Estimates, from a fitted model

Table. ML-estimated dielectric constant.
K3Cr2BrO7 | 6.6
Ba2MgO2Cl2 | 12.4
Tb2Bi3Fe3O12 (terbium bismuth iron oxide) | 32.7
Mg2FeGe2O7 | 8.6
Rb2Sn3GeO9 | 10.2
Co3WSe6 (cobalt tungsten selenide) | 16.2
Sr0.53Ca0.47MnO3 | 37.3
BiOBr0.52I0.48 | 38.8
SrVNO2 [No. 140] | 19.6
Li3.12P0.8As0.2O4 | 6.1
ZnAgAsO4 | 7.5
RbAs3 (rubidium arsenide) [No. 140] | 9.3
cadmium hafnate (CdHfO3) | 19.2
lithium lanthanum orthosilicate (LiLaSiO4) | 12.4
NbTlCl4O | 17.0
CsRhS2 (cesium rhodium sulfide) | 10.1